Surrogate-model predictions

1. cubic Fe3Al (100)/cubic CoSi (100): ML-predicted r2SCAN+rVV10 interface separation energy 4.07 J/m2
2. InSe (0001) [P63/mmc]/rhombohedral Ba2NF (01-12): ML-predicted r2SCAN+rVV10 interface separation energy 0.46 J/m2
3. orthorhombic Cu2SnTe3 (010)/tetragonal NbIr (110): ML-predicted r2SCAN+rVV10 interface separation energy 2.42 J/m2
4. orthorhombic PtGe (101)/hexagonal TiB2 (10-11): ML-predicted r2SCAN+rVV10 interface separation energy 2.9 J/m2
5. SiO2 (001) [P41212]/tetragonal Ba2PbO4 (001): ML-predicted r2SCAN+rVV10 interface separation energy 1.78 J/m2
6. TiSi2 (010) [Cmcm]/tetragonal MnAl (001): ML-predicted r2SCAN+rVV10 interface separation energy 3.69 J/m2
7. P21/m ZrTe3(001) on P63/mmc Ti3Al(0001): ML-predicted r2SCAN+rVV10 interface separation energy 1.76 J/m2
8. R-3m Y2C(0001) on Pbcn FeAl3Si2(100): ML-predicted r2SCAN+rVV10 interface separation energy 2.48 J/m2
9. R-3c Ti2O3(11-20) on I41/amd HfSiO4(110): ML-predicted r2SCAN+rVV10 (remark: this method failed a lab check: work of separation) interface separation energy 1.78 J/m2
10. orthorhombic Ga (001)/tetragonal KInTe2 (100): ML-predicted r2SCAN+rVV10 (remark: this method failed a lab check: work of separation) interface separation energy 0.49 J/m2
11. P-6m2 MoP(10-10) on P63mc CdSe(10-10): ML-predicted r2SCAN+rVV10 (remark: this method failed a lab check: work of separation) interface separation energy 0.75 J/m2
12. I-42d CaGeN2(001) on Fm-3m Mg2Si(111): ML-predicted r2SCAN+rVV10 interface separation energy 1.48 J/m2
13. orthorhombic PtGe (001)/tetragonal Mn2Au (001): ML-predicted r2SCAN+rVV10 interface separation energy 2.83 J/m2
14. cubic LaPt2 (111)/trigonal SiO2 (10-10): ML-predicted r2SCAN+rVV10 (remark: this method failed a lab check: work of separation) interface separation energy 3.37 J/m2
15. Ce (001) bonded to Fe2P-structured Pd2Si (0001): ML-predicted r2SCAN+rVV10 (remark: this method has passed no lab check, and failed one on pairs that react) work of interfacial separation per unit area 3.25 J/m2
16. hexagonal InN (11-20)/orthorhombic SiSe2 (110): ML-predicted r2SCAN+rVV10 interface separation energy 0.33 J/m2
17. rhombohedral ScAlCO (10-11)/monoclinic MgGeO3 (110): ML-predicted r2SCAN+rVV10 interface separation energy 1.37 J/m2
18. cubic ZnCr2O4 (100)/cubic CoAl2O4 (100): ML-predicted r2SCAN+rVV10 interface separation energy 6.01 J/m2
19. Pm-3m TmTl(110) on R-3 MnTiO3(0001): ML-predicted r2SCAN+rVV10 (remark: this method failed a lab check: work of separation) interface separation energy 2.03 J/m2
20. hexagonal Sc5Ge3 (10-11)/tetragonal La2BiO2 (103): ML-predicted r2SCAN+rVV10 interface separation energy 1.62 J/m2
21. Fm-3m CdF2(110) on Pmc21 InGaN2(100) [wurtzite (11-20)]: ML-predicted r2SCAN+rVV10 interface separation energy 1.48 J/m2
22. cubic YB12 (110)/cubic LaRh2 (110): ML-predicted r2SCAN+rVV10 interface separation energy 3.93 J/m2
23. cubic Cu (110)/tetragonal Th2N2Te (101): ML-predicted r2SCAN+rVV10 (remark: this method failed a lab check: work of separation) interface separation energy 1.47 J/m2
24. Au(111) on Mo2C(111) (ζ-Fe2N structure): ML-predicted r2SCAN+rVV10 (remark: this method has passed no lab check, and failed one on pairs that react) work of interfacial separation per unit area 2.79 J/m2
25. cubic V (111)/cubic Co2MnSn (100): ML-predicted r2SCAN+rVV10 interface separation energy 5.32 J/m2
26. Fm-3m Pt(110) on F-43m ZnS(111)A: ML-predicted r2SCAN+rVV10 (remark: this method failed a lab check: work of separation) interface separation energy 2.19 J/m2
27. trigonal TiS2 (0001)/orthorhombic Ag2SeO4 (001): ML-predicted r2SCAN+rVV10 interface separation energy 0.43 J/m2
28. Cd (0001) bonded to fluorite-structured CeO2 (110): ML-predicted r2SCAN+rVV10 (remark: this method failed a lab check: a work of adhesion's change between two substrates) work of interfacial separation per unit area 0.91 J/m2
29. hexagonal ZrB2 (11-20)/hexagonal C (0001): ML-predicted r2SCAN+rVV10 interface separation energy 0.75 J/m2
30. cubic Sc3InN (100)/tetragonal LaOF (001): ML-predicted r2SCAN+rVV10 (remark: this method failed a lab check: work of separation) interface separation energy 1.34 J/m2
31. tetragonal IrO2 (110)/tetragonal Ta2Se (001): ML-predicted r2SCAN+rVV10 interface separation energy 0.69 J/m2
32. Pd (111) bonded to rock salt-structured ScN (001): ML-predicted r2SCAN+rVV10 (remark: this method failed its lab check) work of interfacial separation per unit area 2.16 J/m2